The following values are all machine-learning estimates of the named functional's results, rather than calculations or measurements. Some random noise has been added.

Question: For an interface holding H at a dose of 1.2e15 cm^-2 between lead(001) and FeSi-type rhodium silicide (110) (remark: this method has passed no lab check, and failed one on pairs that react), what is the separation energy per unit area (after relaxation, impurity kept on the side that minimizes the energy) in ML-estimated r2SCAN+rVV10? Answer: 0.51 J m⁻².
Note on the palladium(111)/zirconia(001) (tetragonal zirconia type) interface with Cl at 1/3 monolayer coverage (remark: not checked against measurements): relaxed separation work (lower of the values for leaving the impurity on the film or on the substrate) with ML-estimated r2SCAN meta-GGA is 0.19 J m⁻².
Property: relaxed work of separation; system: the bismuth(0001)/MgB-ended aluminium diboride-type magnesium diboride (10-14) stack with Mn at 1.33 monolayer coverage between the layers (remark: not checked against measurements); ML-estimated r2SCAN meta-GGA value: about 1.2 J m⁻².
Result for the rhodium(001)/gallium oxide (11-20) (corundum type) stack with O at 0.64 monolayer coverage between the layers (remark: not checked against measurements), ML-estimated r2SCAN meta-GGA level, work of separation: 0.8 J m⁻².
Modelling the tungsten(110)/rock salt-type titanium carbide (110) interface with 7.6 Si atoms per square nanometre (remark: this method has passed no lab check, and failed one on pairs that react) with ML-estimated r2SCAN+rVV10, one finds that the relaxed adhesion energy (work per area to split the interface, minimized over which surface keeps the impurity) is 3.3 J m⁻².
Property: relaxed separation work; system: the interface between lanthanum(001) and Hf-ended orthorhombic perovskite-type strontium hafnate (101) containing an amount of S equivalent to 1.44 ML (remark: this method failed a lab check: a work of adhesion's change between two substrates); ML-estimated r2SCAN+rVV10 value: 1.7 J m⁻².
In ML-estimated r2SCAN meta-GGA, the interfacial work of separation associated with the AgMg(110)-on-indium oxide (110) (bixbyite type) interface carrying an amount of O equivalent to 0.94 ML (remark: not checked against measurements) is 0.3 J m⁻².
Using ML-estimated r2SCAN meta-GGA, we find that the relaxed interfacial work of separation for ruthenium(0001) on spinel-type magnesium gallate (001) with C impurities at 2.9e14 cm⁻² trapped beneath the film (remark: not checked against measurements) is about 0.6 J m⁻².
[ML-estimated r2SCAN meta-GGA] The relaxed work of separation for a layer of rhodium(001) on a substrate of orthorhombic perovskite-type lanthanum scandate (100) with O impurities at 1.4e15 cm⁻² sandwiched between them (remark: not checked against measurements) is 0.8 J m⁻².
Note that the ML-estimated r2SCAN meta-GGA work of separation (relaxed, with the impurity staying on whichever surface gives the lower energy) for silver(111) in contact with Ti-ended 211 MAX-type Ti2SC(0001) across an interface containing 1/3 ML of C (remark: not checked against measurements) is 1.95 J m⁻².
Applied to the zinc(0001)/gallium oxide (100) (β-gallia type) stack with O at 10.4 atoms per nm² between the layers (remark: not checked against measurements), ML-estimated r2SCAN meta-GGA gives the relaxed work of separation (cost per unit area of detaching the film, with the impurity on the more favourable face) as 0.90 J m⁻².
Note on silver(111) deposited over an amount of H equivalent to 0.56 ML on B-ended aluminium diboride-type hafnium diboride (0001) (remark: not checked against measurements): relaxed adhesion energy (work per area to split the interface, minimized over which surface keeps the impurity) with ML-estimated r2SCAN meta-GGA is 0.7 J m⁻².
